Calculated results with some random noise added

Formula	Symmetry	System	Method	Remark	E_b for (S_O–Zr_Hf)[6+] from S_O[6+] + Zr_Hf[0] (positive means attraction) [eV]
monoclinic HfO2	P2_1/c, #14	S_O–Zr_Hf pair	approximate HSE06 hybrid DFT	S_O–Zr_Hf(+6) has rearranged away from the named sites; S_O–Zr_Hf(+6) may not be converged; the host may rearrange around S_O(+6); S_O(+6) may not be converged	0.03